## ScMoF6 [R-3], T/K = 300
ML-r²SCAN+U results
c-axis lattice thermal conductivity: 6 W/m-K

## SrCrO4 [P21/c]
ML-r²SCAN results
estimated volume deformation potential of the minimum direct band gap: -0.1 eV

## MgCd2ZnSe4 [I-4]
ML-r²SCAN+rVV10 results
F_vib(1000 K): -446 meV atom⁻¹

## LiP2SbSe8 [Pnma]
ML-HSE results
estimated lowest direct energy gap with spin–orbit effects: 1.5 eV